ML estimates for possibly hypothetical materials.

When TiP3O9 [C2/m] is calculated with ML-r²SCAN+U, the hole mass is 20.2 m_e.
When LiTlFe2Cl8 [C2/m] is calculated with ML-r²SCAN+U+rVV10, the hole mass is 3.8 m_e.
When Ca<sub>4</sub>La<sub>2</sub>Fe<sub>6</sub>O<sub>15</sub> [No. 42] is calculated with ML-r²SCAN+U, the hole mass is 4.4 m_e.
We ran ML-r²SCAN+rVV10 on C8H16N2O8Te2 [P-1] and found that its hole mass is 4.7 m_e.
When BaSrZnWO<sub>6</sub> [No. 11] is calculated with ML-r2SCAN, the hole mass is 2.03 m_e.
We ran ML-r²SCAN+rVV10 on MgScGaS4 [R3c] and found that its hole mass is 1.31 m_e.
We ran ML-r²SCAN+rVV10 on Mg<sub>23</sub>Zn<sub>8</sub>GeS<sub>32</sub> [No. 111] and found that its hole mass is 2.82 m_e.
We ran ML-r2SCAN on Y<sub>4</sub>N<sub>2</sub>S<sub>3</sub> [No. 58] and found that its hole mass is 1.01 m_e.
We ran ML-r2SCAN on BaCuO(AsO<sub>4</sub>) [No. 19] and found that its hole mass is 8.0 m_e.
We ran ML-r2SCAN on La2Gd6SiGe3O20 [P1] and found that its hole mass is 9.0 m_e.
We ran ML-r²SCAN+rVV10 on LaZrF<sub>7</sub> [No. 12] and found that its hole mass is 12.4 m_e.
We ran ML-r2SCAN on SrBr<sub>2</sub>·H<sub>2</sub>O [No. 62] and found that its hole mass is 1.90 m_e.
When Mo15Se5Br21Cl14 [Cmmm] is calculated with ML-r²SCAN+U+rVV10, the hole mass is 5.7 m_e.
When Pm<sub>2</sub>O<sub>3</sub> (promethium(III) oxide) [No. 15] is calculated with ML-r2SCAN, the hole mass is 3.7 m_e.
When CaCd<sub>2</sub>O<sub>2</sub>I<sub>2</sub> [No. 12] is calculated with ML-r2SCAN, the hole mass is 1.17 m_e.
We ran ML-r²SCAN+rVV10 on C2H2AgN7O4 [P212121] and found that its hole mass is 10.5 m_e.